Surrogate-model predictions

Task: estimate the ML-predicted HSE06 hybrid DFT result for the As_O-Si_Al complex in α-Al2O3.
Answer: binding energy (positive = bound) for E_F = E_v + E_g/2 1.24 eV

Q: What does ML-HSE06 hybrid DFT give for the B_Si-N_i complex in 4H-SiC?
A: The binding energy (positive = bound) for B_Si[−] + N_i[−] -> (B_Si–N_i)[2−] is 0.38 eV.

Q: What does estimated HSE06 hybrid DFT give for Sb on Si's site next to Sc on Si's site in diamond cubic Si (Fd-3m)?
A: The binding energy (positive = bound) for Sb_Si[+] + Sc_Si[−] -> (Sb_Si–Sc_Si)[0] is 0.7 eV.

Task: estimate the surrogate HSE06 hybrid DFT result for the Mg_Hf-Ni_i complex in baddeleyite-type HfO2.
Answer: binding energy (positive = bound) for Mg_Hf[2−] + Ni_i[+] -> (Mg_Hf–Ni_i)[−] 1.34 eV

Q: What does estimated HSE06 hybrid DFT give for the P_As-Sn_Al complex in B3 AlAs?
A: The binding energy (positive = bound) for P_As[0] + Sn_Al[+] + 2 e⁻ -> (P_As–Sn_Al)[−] is 0.17 eV.

Task: estimate the ML-estimated HSE06 hybrid DFT result for the Be_i-F_i complex in monoclinic ZrO2 (P2_1/c).
Answer: binding energy (positive = bound) for Be_i[2+] + F_i[0] -> (Be_i–F_i)[2+] 0.3 eV

Task: estimate the estimated HSE06 hybrid DFT result for the Mg_Ga-Sr_Ga complex in α-GaN.
Answer: binding energy (positive = bound) for Mg_Ga[−] + Sr_Ga[−] -> (Mg_Ga–Sr_Ga)[2−] -0.45 eV

Q: What does estimated HSE06 hybrid DFT give for Sn on C's site next to interstitial N in C (Fd-3m)?
A: The binding energy (positive = bound) for Sn_C[0] + N_i[−] -> (Sn_C–N_i)[−] is 0.69 eV.

Q: What does ML-estimated HSE06 hybrid DFT give for Si on B's site next to interstitial C in h-BN (P63/mmc)?
A: The binding energy (positive = bound) for neutral pair from neutral constituents is 1.78 eV.

Task: estimate the ML-predicted HSE06 hybrid DFT result for the Sb_Ga-K_i complex in beta-Ga2O3 (C2/m).
Answer: binding energy (positive = bound) for neutral pair from neutral constituents 0.16 eV

Q: What does ML-HSE06 hybrid DFT give for the Al_Hf-V_Zr complex in HfZrO4 (Pc) (an ordered alloy)?
A: The binding energy (positive = bound) for Al_Hf[0] + V_Zr[0] -> (Al_Hf–V_Zr)[0] is 1.06 eV.

Task: estimate the ML-HSE06 hybrid DFT result for the Zr_In-Zr_In complex in zinc blende InP (F-43m).
Answer: binding energy (positive = bound) for Zr_In[+] + Zr_In[+] -> (Zr_In–Zr_In)[2+] -0.29 eV